Estimates, from a fitted model

# ML-estimated elastic constant C44 [gigapascals]; ML-estimated highest phonon frequency [cm⁻¹]; ML-estimated bulk modulus [GPa]
Mn3Al2(CO4)3 is 56 1500 128
LaCr<sub>4</sub>Al<sub>8</sub> (I4/mmm, no. 139) is 75 380 102
YNi<sub>2</sub>O<sub>2</sub>C is 55 1000 159
Cs<sub>4</sub>TbBrCl<sub>6</sub> is 5.9 230 16.4
Zr<sub>0.2</sub>Ti<sub>0.8</sub>N<sub>0.935</sub> is 170 610 279
Ti<sub>0.77</sub>Nb<sub>0.23</sub> is 25 260 111
MnINi<sub>2</sub> (Fm-3m, no. 225) is 30 240 64
Na3CdI5 is 6.8 170 14.1